Estimated by a model fitted to DFT

Q: What does ML-DFT (r2SCAN) give for interstitial iodine ($\mathrm{I_{i}}$) diffusion in tetragonal O1 Sn1 (#129) (tetragonal, q=+1)?
A: The migration barrier is 0.66 eV.

Task: estimate the surrogate DFT (r2SCAN) result for interstitial tungsten ($\mathrm{W_{i}}$) diffusion in monoclinic Al2 O3 (#12) (θ-phase, q=0).
Answer: migration barrier 0.84 eV